ML estimates for known or invented materials (not simulated directly)

With ML-r2SCAN meta-GGA, we obtain for Ce4MgN2O15PdSn (space group No. 59) an estimated minimum direct energy gap of 0.9 eV.